Estimates, from a fitted model

ML-estimated melting point [K]
Pr₀.₇Ce₀.₃O₆.₂: 680
Al2CoP6O19: 1200
GaBiBr₆: 540
CaMg₃ (Fm-3m, cubic): 940
BaAs: 1500
Mg5Sn3: 980
Sc5P6Pd4: 1700
CsIr2: 1200
Ba₂Mg₂VOF₁₁: 1100
Tl₇Pt₃F₁₉: 750
ScFeF6: 1100
LaNa₀.₉₉O₀.₀₁: 790
TiNb₄O₁₂: 1700
KNdO₂ (R-3m, rhombohedral): 2100
RbSn₃: 700
BAu₂: 1100